Learned estimates of DFT results for possibly hypothetical materials:

## a-Ta72P17Se11 (at.%)
ML-r²SCAN+rVV10 results
remark: a learned potential made the glass
Young's modulus: 159 GPa

## amorphous Ge87Ti13 oxide
ML-r²SCAN+rVV10 results
remark: a learned potential made the glass
Young's modulus: 44.8 GPa

## a-Al2O3–B2O3–SiO2 (49.1 mol% Al2O3, 23.3 mol% B2O3, 27.6 mol% SiO2)
ML-r²SCAN+rVV10 results
remark: a learned potential made the glass
Young's modulus: 98 GPa

## a-Bi2O3–SnO2 (43.9 mol% Bi2O3, 56.1 mol% SnO2)
ML-r²SCAN+rVV10 results
remark: a learned potential made the glass
Young's modulus: 65 GPa

## a-In45Ga10Si37Sb8 (at.%)
ML-r²SCAN+rVV10 results
remark: a learned potential made the glass
Young's modulus: 58 GPa

## a-Ta2O5–GeO2–PbO–TiO2 (62.6 mol% Ta2O5, 19.5 mol% GeO2, 11.4 mol% PbO, 6.5 mol% TiO2)
ML-r²SCAN+rVV10 results
remark: a learned potential made the glass
Young's modulus: 83 GPa

## amorphous P40Te46Se14
ML-r²SCAN+rVV10 results
remark: a learned potential made the glass
Young's modulus: 19.3 GPa

## a-C95H5 (2.670 g/cc)
ML-r²SCAN+rVV10 results
remark: a learned potential made the glass
Young's modulus: 462 GPa

## amorphous Ge16Se81S3
ML-r²SCAN+rVV10 results
remark: a learned potential made the glass
Young's modulus: 12.3 GPa

## amorphous As42Sb31Sn7S20
ML-r²SCAN+rVV10 results
remark: a learned potential made the glass
Young's modulus: 31.6 GPa

## a-B37C30H33 (2.531 g/cc)
ML-r²SCAN+rVV10 results
remark: a learned potential made the glass
Young's modulus: 405 GPa

## a-SnO2–Ta2O5 (78 mol% SnO2, 22 mol% Ta2O5)
ML-r²SCAN+rVV10 results
remark: a learned potential made the glass
Young's modulus: 114 GPa